Calculated results with some random noise added

* α-Al2O3 in R-3c, nearest-neighbor pair of N replacing an O atom and a Ca atom occupying an Al site: approximate HSE06 (remark: Ca_Al–N_O(+5) may not be converged) binding energy (positive if they attract) (Ca_Al(+2) + N_O(+3) → Ca_Al–N_O(+5)) 2.31 eV
* monoclinic HfO2, 1NN complex of the Cu_i defect with Sr occupying one Hf site: approximate HSE06 (remark: the host may rearrange around Sr_Hf(+2)) binding energy (positive if they attract) (Fermi level at the host's own trapped hole's level) -0.91 eV
* zinc-blende BAs, H_i defect with As at a site normally held by B as its nearest neighbour: approximate HSE06 binding energy associated with As_B(+1) + H_i(0) → As_B–H_i(+1) 1.79 eV
* InGaZnO4 in P2/m, Si on Ga's site next to a vacancy of In, an ordered alloy: approximate HSE06 (remark: Si_Ga–v_In can rearrange into a lower defect) pair binding energy (Si_Ga(+1) + v_In(-3) → Si_Ga–v_In(-2)) 0.64 eV